# Neural-network predictions (not first-principles results)

Within ML-r2SCAN with HSE06 band edges, a Ta(Hf) center in Ta2HfO7 in P21/c (remark: further charges may be stable) is found to have a (+/0) level relative to the valence band maximum of 4.31 eV. The (001) surface of RaAg2O2 in I41/amd (from the bulk band edges) was studied in ML-HSE, where its ionization energy equals 4.51 eV. the CuTbO2(10-11) surface in R-3m was studied in ML-RPBE, where its RPBE-calculated oxygen adsorption energy ΔE_O* equals 1.52 eV. AlCuEr2 in Fm-3m was studied in ML-r2SCAN+rVV10, where its E_f equals -0.34 eV/atom.